# Machine-learning estimates for materials that may not exist

MnFeIn2O6 [P1] by ML-r²SCAN -> m_e* 4.0 m₀